# A fitted model's guesses for real and hypothetical materials (not simulated directly)

Calculations on SrTh₂Ge₆ [P6/mmm] with ML-DFT-r2SCAN yield a lowest plasmon frequency of 14.5 eV. Calculations on NbVCu₁₅NiRh₄ [Pmmm] with ML-DFT-r2SCAN yield a lowest plasmon frequency of 11.2 eV. With ML-DFT-r2SCAN, we obtain for VNb₁₂Sb₃ [Pmmm] a lowest plasmon frequency of 20.6 eV. With ML-DFT-r2SCAN, we obtain for Nb₂V₃Ca [P6₃/mmc] a lowest plasmon frequency of 10.6 eV.